{"formula": "hexagonal Mg(10-10) on top of hexagonal V2AlC(0001)", "xc": "ML-r2SCAN+rVV10", "contact potential difference Φ(Mg) − Φ(V2AlC) [eV]": -1.2}
{"formula": "AlB2-type YSi2(10-10) on top of B2 HoRh(110)", "xc": "ML-r2SCAN+rVV10", "contact potential difference Φ(YSi2) − Φ(HoRh) [eV]": 0.8}